According to ML-r²SCAN, quasi-harmonic to first order, Co3In2B2 (Cmmm) has an αV/3 at 300 K (r2SCAN) of 12 ×10⁻⁶ K⁻¹.
According to ML-r²SCAN, quasi-harmonic to first order, Hf3Pd2 (R-3m) has an αV/3 at 300 K (r2SCAN) of 9 ×10⁻⁶ K⁻¹.
According to ML-r²SCAN, quasi-harmonic to first order, AcTi4Se8 (R-3m) has an αV/3 at 300 K (r2SCAN) of 13 ×10⁻⁶ K⁻¹.
According to ML-r²SCAN, quasi-harmonic to first order, TiCo3Al3 (R-3m) has an αV/3 at 300 K (r2SCAN) of 9 ×10⁻⁶ K⁻¹.
According to ML-r²SCAN, quasi-harmonic to first order, Ir5Ru9W6 (Pm-3n) has an αV/3 at 300 K (r2SCAN) of 6 ×10⁻⁶ K⁻¹.
At the ML-DFT (r2SCAN) level, La3Al5O12 garnet shows a direction-averaged coefficient of linear thermal expansion (CLTE) at 300 K of 7 ×10⁻⁶ K⁻¹.
At the ML-r²SCAN, quasi-harmonic to first order level, Mn3NTe (Pm-3m) shows an αV/3 at 300 K (r2SCAN) of 15 ×10⁻⁶ K⁻¹.
At the ML-r²SCAN, quasi-harmonic to first order level, C8H12Cl2N6O4 (C2/c) shows an αV/3 at 300 K (r2SCAN) of 22 ×10⁻⁶ K⁻¹.
According to ML-r²SCAN, quasi-harmonic to first order, NaGaSi7 (C2/m) has an αV/3 at 300 K (r2SCAN) of 8 ×10⁻⁶ K⁻¹.
At the ML-DFT (r2SCAN) level, HfV5Ge3 (P4/mmm) shows a direction-averaged coefficient of linear thermal expansion (CLTE) at 300 K of 9 ×10⁻⁶ K⁻¹.
At the ML-r²SCAN, quasi-harmonic to first order level, MgZn3Hg2 (I4_1/amd) shows an αV/3 at 300 K (r2SCAN) of 25 ×10⁻⁶ K⁻¹.
According to ML-r²SCAN, quasi-harmonic to first order, Ti3Pd4Zn2 (C2/m) has an αV/3 at 300 K (r2SCAN) of 12 ×10⁻⁶ K⁻¹.
According to ML-r²SCAN, quasi-harmonic to first order, SrHo2PtO5 (P4/mbm) has an αV/3 at 300 K (r2SCAN) of 11 ×10⁻⁶ K⁻¹.
At the ML-r²SCAN, quasi-harmonic to first order level, NaCl-type CrAs shows an αV/3 at 300 K (r2SCAN) of 11 ×10⁻⁶ K⁻¹.
At the ML-r²SCAN, quasi-harmonic to first order level, K2ScIO6 (R32) shows an αV/3 at 300 K (r2SCAN) of 12 ×10⁻⁶ K⁻¹.
At the ML-DFT (r2SCAN) level, Hf2Sc7Zn3O2 (I4/mmm) shows a direction-averaged coefficient of linear thermal expansion (CLTE) at 300 K of 10 ×10⁻⁶ K⁻¹.